Estimates from a network trained on simulations (not first-principles results).

Within ML-r²SCAN and r²SCAN+rVV10, K3LiH8O12F8 [P21] is found to have an ε(0) of 5.49.
Fe(SCN)2 [C2/m] was studied in ML-r²SCAN+rVV10 and HSE06, where its ε(0) equals 5.84.
Within ML-DFT-r2SCAN, silver selenide (Ag2Se) [Cmcm] is found to have an ε(0) of 16.0.
Within ML-DFT-r2SCAN, RbIn3Cr2O14H6 [R-3m] is found to have an ε(0) of 7.1.
BiMgO5P [P-1] was studied in ML-DFT-r2SCAN, where its ε(0) equals 11.9.
Within ML-HSEsol, Sn2InRbSe6 [Cc] is found to have an ε(0) of 9.5.
AgLaSrSeO2 [P2_1/m] was studied in ML-r²SCAN and r²SCAN+rVV10, where its ε(0) equals 16.7.
CuMn2CaSr2F12 [P-1] was studied in ML-r²SCAN and HSE06, where its ε(0) equals 8.3.
Within ML-r²SCAN and r²SCAN+rVV10, magnesium fluoride (MgF2) [P-3m1] is found to have an ε(0) of 4.58.
C17H13NO2 [P2_1] was studied in ML-r²SCAN and r²SCAN+rVV10, where its ε(0) equals 3.93.
Zn8Ge18O47B2 [C2] was studied in ML-DFT-r2SCAN, where its ε(0) equals 7.8.
Sr2NiIrO6 [Fm-3m] was studied in ML-r²SCAN+U and HSE06, where its ε(0) equals 19.3.